| Crystal | Theory | Remark | Young's modulus [GPa] |
|---|---|---|---|
| a-CoPbZrB (atomic ratio Co:Pb:Zr:B = 48:6:2:44) | ML-r2SCAN meta-GGA | a learned potential made the glass; the modulus is about 15% above a fully relaxed glass's | 173 |
| amorphous Si60Se20Y10Ca10 oxide | ML-r2SCAN+rVV10 | a learned potential made the glass | 59 |
| WNbTaB metallic glass (atomic ratio W:Nb:Ta:B = 43:12:6:39) | ML-r2SCAN meta-GGA | a learned potential made the glass; the modulus is about 15% above a fully relaxed glass's | 291 |
| a-Nb–Ta–Zr–O–N (21.2 at.% Nb, 11.8 at.% Ta, 1.7 at.% Zr, 23.5 at.% O and 41.7 at.% N) | ML-r2SCAN+rVV10 | a learned potential made the glass | 138 |
| melt-quenched amorphous B0.63Si0.32Y0.05O1.66 | ML-r2SCAN+rVV10 | a learned potential made the glass | 37.7 |
| a-GeAsTeSe (atomic ratio Ge:As:Te:Se = 19:25:45:11) | ML-r2SCAN+rVV10 | a learned potential made the glass | 20.3 |
| a-GeSbTeSe (atomic ratio Ge:Sb:Te:Se = 15:18:43:24) | ML-r2SCAN+rVV10 | a learned potential made the glass | 19.0 |
| a-GeS (atomic ratio Ge:S = 14:86) | ML-r2SCAN+rVV10 | a learned potential made the glass | 10.6 |
| amorphous S27Si11Te36Se26 | ML-r2SCAN+rVV10 | a learned potential made the glass | 15.2 |
| a-Si23.7Zr9.7O66.7 | ML-r2SCAN+rVV10 | a learned potential made the glass | 70 |
| a-GePTeSe (atomic ratio Ge:P:Te:Se = 10:15:12:63) | ML-r2SCAN+rVV10 | a learned potential made the glass | 15.0 |
| amorphous Si24Te47S29 | ML-r2SCAN+rVV10 | a learned potential made the glass | 14.3 |
| amorphous Ti84Zr12Nb4 oxide | ML-r2SCAN+rVV10 | a learned potential made the glass | 125 |
| amorphous Hf54Cu33La13 oxide | ML-r2SCAN+rVV10 | a learned potential made the glass | 116 |
| amorphous Hf71Nb23Ge6 oxide | ML-r2SCAN+rVV10 | a learned potential made the glass | 126 |
| amorphous Al44Se25Te31 | ML-r2SCAN+rVV10 | a learned potential made the glass | 35.6 |
| a-ZrTaN (atomic ratio Zr:Ta:N = 45:12:43) | ML-r2SCAN meta-GGA | a learned potential made the glass; the modulus is about 15% above a fully relaxed glass's | 188 |
| amorphous Ti76B12Hf12 oxynitride with 46% N | ML-r2SCAN+rVV10 | a learned potential made the glass | 154 |
| amorphous Ta67Ba26Nb7 oxide | ML-r2SCAN+rVV10 | a learned potential made the glass | 68 |
| amorphous Hf52In48 oxide | ML-r2SCAN+rVV10 | a learned potential made the glass | 125 |
| a-Al15.9Si14.4Ba8.5O61.2 | ML-r2SCAN+rVV10 | a learned potential made the glass | 69 |
| a-Al–Zr–Si–O–N (32.6 at.% Al, 7 at.% Zr, 3.9 at.% Si, 28.3 at.% O and 28.3 at.% N) | ML-r2SCAN+rVV10 | a learned potential made the glass | 182 |
| HfNi metallic glass (atomic ratio Hf:Ni = 62:38) | ML-r2SCAN meta-GGA | a learned potential made the glass; the modulus is about 15% above a fully relaxed glass's | 94 |
| TaY metallic glass (atomic ratio Ta:Y = 64:36) | ML-r2SCAN meta-GGA | a learned potential made the glass; the modulus is about 15% above a fully relaxed glass's | 71 |
| a-Zr15.7Nb15.1O69.2 | ML-r2SCAN+rVV10 | a learned potential made the glass | 104 |
| a-Hf15.1Al15.1Ti5.7O64.2 | ML-r2SCAN+rVV10 | a learned potential made the glass | 150 |
| amorphous Sb36W64 | ML-r2SCAN+rVV10 | a learned potential made the glass | 99 |
| a-SiCN:H (41 at.% Si, 20 at.% C, 27 at.% N and 12 at.% H, mass density 2.058 g cm⁻³) | ML-r2SCAN+rVV10 | a learned potential made the glass | 127 |
| amorphous Sb77Zr23 oxide | ML-r2SCAN+rVV10 | a learned potential made the glass | 86 |
| amorphous C61H39 at 2.627 g/cm³ | ML-r2SCAN+rVV10 | a learned potential made the glass | 475 |
| amorphous Te83Ta17 oxide | ML-r2SCAN+rVV10 | a learned potential made the glass | 52.7 |
| a-Ta23.01Ge5.6Si0.88O70.5 | ML-r2SCAN+rVV10 | a learned potential made the glass | 86 |